Estimated by a model fitted to DFT

formula; theory; work of separation per unit area [J/m2]
MgPd(111) (Pm-3m) on PrMg(100) (Pm-3m); surrogate r2SCAN+rVV10; 2.58